- ScHf₄Si (C2/m): ML-r²SCAN imaginary part of the dielectric constant due to interband transitions at 5 eV 9
- La₃Al₈ (P4₂/m): ML-r²SCAN imaginary part of the dielectric constant due to interband transitions at 5 eV 7.4
- BiTh₃Te₂ (P3̄m1): ML-r²SCAN+rVV10 imaginary part of the dielectric constant due to interband transitions at 5 eV 10
- ScMgC₂ (R3m): ML-r²SCAN+rVV10 imaginary part of the dielectric constant due to interband transitions at 5 eV 6.0
- In₄Ga₃Au₃ (P6̄2m): ML-r²SCAN imaginary part of the dielectric constant due to interband transitions at 5 eV 2.6
- Ti₃SnZn₂ (P3̄m1): ML-r²SCAN imaginary part of the dielectric constant due to interband transitions at 5 eV 11
- Y₂Pd₂Zn₁₅ (R3̄m): ML-r²SCAN imaginary part of the dielectric constant due to interband transitions at 5 eV 6.5
- Zr₈Sc₁₄Nb₂Zn₇C₉ (Pmmn): ML-r²SCAN imaginary part of the dielectric constant due to interband transitions at 5 eV 8.0